formula, method, remark, work of separation [J m-2]
CuZn(110) bonded to MoO₃(100) (molybdite structure), ML-r²SCAN+rVV10, this method failed a lab check, 0.82
Pt(111) bonded to Si-ended Ti₃SiC₂(0001) (312 MAX structure), ML-r²SCAN+rVV10, this method failed a lab check, 4.63
Zn(0001) bonded to B-ended TiB₂(0001) (aluminium diboride structure), ML-r²SCAN+rVV10, this method failed a lab check, 2.42
CuAu(101) on GeO2(0001) (quartz structure), ML-r²SCAN+rVV10, this method failed a lab check, 0.41
Pd(001) bonded to B-ended TaB₂(0001) (aluminium diboride structure), ML-r²SCAN+rVV10, this method failed a lab check, 4.14
Zr(0001) on CaTiO3(001) (orthorhombic perovskite structure), ML-r²SCAN+rVV10, this method failed a lab check, 2.46
CuZn(110) on Al2O3(11−20) (corundum structure), ML-r²SCAN+rVV10, this method failed a lab check, 0.99
Pd(001) bonded to NiGe(210) (MnP structure), ML-r²SCAN+rVV10, this method failed a lab check, 3.40